Estimates, from a fitted model

For each compound: ML-estimated thermal conductivity κ [W/(m K)]; ML-estimated bulk modulus [GPa]; ML-estimated atomic volume [Å³ per atom]
thulium nickel tin phosphide Tm2Ni2Sn12P11: 9.7 72 21.6
monoclinic barium indium antimonide Ba3InSb3 (No. 14): 0.80 30.1 38.4
Mg2Ge0.5Si0.5: 4.09 54 21.5
Li6BeCO6: 2.52 64 9.12
Cs-Ni-Bi compound CsNiBi: 1.06 22.1 34.3
tetragonal samarium tin sulfide Sm2Sn2S7 (No. 76): 0.90 71 22.0
niobium aluminum gallium oxide NbAl0.95Ga0.05O4: 1.94 176 11.84
tin gallium telluride SnGa4Te7: 0.97 27.4 31.9